Formula, Method, Remark, Hole barrier from the first layer into the second [eV]
"junction between In0.5Ga0.5As0.5Sb0.5 and InAlAs (In content 50%), pseudomorphic on In0.25Ga0.75As(001)", ML-HSE06 + spin-orbit coupling, this method failed a lab check, 0.91
"junction between InGaSb (In content 31.25%) and HgCdSe (Hg content 43.75%), pseudomorphic on In0.125Al0.875Sb(001)", ML-HSE06 + spin-orbit coupling, this method failed a lab check, 0.98
"junction between InAlP (In content 81.25%) and In0.4375Al0.375Ga0.1875As0.5P0.5, pseudomorphic on GaSb(001)", ML-HSE06 + spin-orbit coupling, this method failed a lab check, -0.17
CdS0.375Se0.5625Te0.0625/CdSe on GaSb(001), ML-HSE06 + spin-orbit coupling, this method failed a lab check, 0.00
"junction between Al0.9375Ga0.0625As0.375Sb0.625 and AlGaSb (Al content 62.5%), pseudomorphic on GaSb(110)", ML-HSE06 + spin-orbit coupling, this method failed a lab check, -0.29
"junction between Al0.0625Ga0.9375As0.5625Sb0.4375 and In0.625Ga0.375As0.5Sb0.5, pseudomorphic on GaAs(001)", ML-HSE06 + spin-orbit coupling, this method failed a lab check, -0.31
"junction between ZnSeTe (Te content 68.75%) and In0.0625Ga0.9375As0.8125P0.1875, pseudomorphic on Ge(110)", ML-HSE06 + spin-orbit coupling, this method failed a lab check, 0.12
"junction between MgS and SiGe (Ge content 84.375%), pseudomorphic on In0.25Ga0.75As(110)", ML-HSE06 + spin-orbit coupling, this method failed a lab check, -2.49
"junction between SiGe (Ge content 18.75%) and SiGe (Ge content 12.5%), pseudomorphic on InAs(001)", ML-HSE06 + spin-orbit coupling, this method failed a lab check, 0.03
"junction between GaPSb (Sb content 68.75%) and Hg0.0625Cd0.9375S0.8125Se0.0625Te0.125, pseudomorphic on GaAs0.5625Sb0.4375(001)", ML-HSE06 + spin-orbit coupling, this method failed a lab check, 1.31
"junction between SiGe (Ge content 90.625%) and SiGe (Ge content 65.625%), pseudomorphic on GaAs(001)", ML-HSE06 + spin-orbit coupling, this method failed a lab check, 0.17
"junction between AlP and AlAsP (P content 68.75%), pseudomorphic on GaAs(001)", ML-HSE06 + spin-orbit coupling, this method failed a lab check, -0.13
"junction between AlP and Al0.5Ga0.5As0.25P0.75, pseudomorphic on GaAs(001)", ML-HSE06 + spin-orbit coupling, this method failed a lab check, -0.40
Si0.125Ge0.875/Si0.15625Ge0.84375 on Si(001), ML-HSE06 + spin-orbit coupling, this method failed a lab check, 0.03
"junction between InGaAs (In content 31.25%) and InGaAs (In content 50%), pseudomorphic on GaSb(110)", ML-HSE06 + spin-orbit coupling, this method failed a lab check, 0.07
"junction between GeSn (Sn content 12.5%) and Si0.5Ge0.375Sn0.125, pseudomorphic on Ge0.90625Sn0.09375(001)", ML-HSE06 + spin-orbit coupling, this method failed a lab check, 0.32
"junction between In0.6875Ga0.3125As0.4375P0.5625 and Zn0.125Mg0.875S0.3125Se0.6875, pseudomorphic on InP(110)", ML-HSE06 + spin-orbit coupling, this method failed a lab check, 1.61
"junction between InP and InGaSb (In content 31.25%), pseudomorphic on GaAs(001)", ML-HSE06 + spin-orbit coupling, this method failed a lab check, -1.51
"junction between In0.875Al0.125As0.5P0.5 and AlAs, pseudomorphic on In0.125Al0.875As(001)", ML-HSE06 + spin-orbit coupling, this method failed a lab check, 0.41
"junction between InGaSb (In content 31.25%) and GaAsSb (Sb content 56.25%), pseudomorphic on AlSb(001)", ML-HSE06 + spin-orbit coupling, this method failed a lab check, 0.09
In0.375Ga0.625As0.875Sb0.125/In0.875Al0.125As0.375P0.625 on InP(001), ML-HSE06 + spin-orbit coupling, this method failed a lab check, 0.46
InP/Al0.75Ga0.25As0.375Sb0.625 on InP(001), ML-HSE06 + spin-orbit coupling, this method failed a lab check, -0.68
In0.1875Ga0.8125As0.5P0.5/In0.0625Ga0.9375As on GaAs(001), ML-HSE06 + spin-orbit coupling, this method failed a lab check, -0.22
"junction between InAlP (In content 68.75%) and Al0.375Ga0.625P0.5Sb0.5, pseudomorphic on GaAs(001)", ML-HSE06 + spin-orbit coupling, this method failed a lab check, -0.82
"junction between AlP and InAlAs (In content 6.25%), pseudomorphic on In0.125Al0.875As(110)", ML-HSE06 + spin-orbit coupling, this method failed a lab check, -0.35
"junction between SiSn (Sn content 6.25%) and ZnSeTe (Te content 18.75%), pseudomorphic on Si0.5Ge0.5(001)", ML-HSE06 + spin-orbit coupling, this method failed a lab check, 0.43
Si0.3125Ge0.6875/ZnSe0.75Te0.25 on GaAs(001), ML-HSE06 + spin-orbit coupling, this method failed a lab check, 0.84
"junction between In0.3125Al0.125Ga0.5625As0.25P0.75 and In0.5Al0.5As0.375P0.625, pseudomorphic on GaAs(001)", ML-HSE06 + spin-orbit coupling, this method failed a lab check, 0.09
"junction between CdSeTe (Te content 68.75%) and CdTe, pseudomorphic on In0.875Ga0.125Sb(001)", ML-HSE06 + spin-orbit coupling, this method failed a lab check, -0.09
"junction between ZnMgSe (Zn content 81.25%) and In0.375Al0.625As0.375Sb0.625, pseudomorphic on InP(001)", ML-HSE06 + spin-orbit coupling, this method failed a lab check, -1.42
"junction between GaSb and In0.125Al0.375Ga0.5Sb, pseudomorphic on Al0.5625Ga0.4375Sb(110)", ML-HSE06 + spin-orbit coupling, this method failed a lab check, 0.14
"junction between In0.75Al0.125Ga0.125P and GaAsP (P content 6.25%), pseudomorphic on GaAs(001)", ML-HSE06 + spin-orbit coupling, this method failed a lab check, -0.42